# Approximate values from a learned model for possibly hypothetical materials (not calculations)

ML-r2SCAN+rVV10 run on TiW(110) (Fd-3m) [bcc (110)] on a KZnF3(100) (Pm-3m) substrate (remark: this method failed a lab check) finished: ideal work of separation = 1.90 J/m^2